Machine-learning estimates, not calculations

surrogate HSE06 run on ZnSe (space group F-43m), S(Se) diffusing via V(Se) in charge state 0, zinc-blende finished: activation energy for migration = 2.27 eV